Surrogate-model predictions

monoclinic HfO2, first-neighbour pair formed by an extra Be atom between lattice sites and one F atom in place of a host O atom
functional: surrogate HSE06
remark: shallow levels aren't counted
-1/-3 charge-state transition energy above the VBM: 5.61 eV

3C-SiC, first-neighbour pair formed by Be occupying one C site and a single B atom replacing Si
functional: surrogate HSE06
remark: shallow levels aren't counted
location of ε(-1/-2) above the valence band edge: 1.89 eV

HfZrO4 (Pc), P_O-Si_Hf pair, an ordered alloy
functional: ML-HSE06
remark: shallow levels aren't counted
energy of the +5/+3 transition above the valence band top: 2.23 eV

C (Fd-3m), O substituting for C with interstitial Li as its nearest neighbour
functional: surrogate HSE06
remark: shallow levels aren't counted
0/-1 ionization level above the VBM: 3.36 eV

diamond cubic Si (Fd-3m), platinum replacing a silicon atom paired with an extra, interstitial manganese atom
functional: ML-predicted HSE06
remark: shallow levels aren't counted
ε(+2/+1) referenced to the valence band edge: 0.04 eV

m-ZrO2, complex of Co at an interstitial site and the Cl-on-O substitution at nearest-neighbour separation
functional: estimated HSE06
remark: shallow levels aren't counted
thermodynamic 0/-1 level above the valence band: 4.89 eV

θ-Al2O3, Mo at an Al site next to interstitial Cu
functional: estimated HSE06
remark: shallow levels aren't counted
-1/-2 thermodynamic level (from VBM): 6.43 eV

BN (F-43m), complex of an extra, interstitial Cu atom and a Li atom at an interstitial site
functional: ML-estimated HSE06
remark: shallow levels aren't counted
E(+3/+2) − E_VBM: 0.44 eV

rock-salt MgO, Br on O's site next to Hf on Mg's site
functional: ML-predicted HSE06
remark: shallow levels aren't counted
location of ε(+1/-1) above the valence band edge: 6.19 eV

β-Si3N4, In_Si-Na_i pair
functional: ML-HSE06
remark: shallow levels aren't counted
(0/-2) level measured from the valence band maximum: 5.11 eV

wurtzite GaN, nearest-neighbor pair of an extra, interstitial Li atom and Mo in place of one Ga atom
functional: estimated HSE06
remark: shallow levels aren't counted
location of ε(+2/+1) above the valence band edge: 1.98 eV

hexagonal La2O3, Mg on La's site next to a vacancy of O
functional: ML-estimated HSE06
remark: shallow levels aren't counted
(-1/-3) level measured from the valence band maximum: 5.15 eV